# Estimates from a network trained on simulations for real and hypothetical materials (not calculations)

Calculations on Ni2WS5 [P4mm] with ML-r2SCAN+U yield an estimated band-gap energy of 0.2 eV.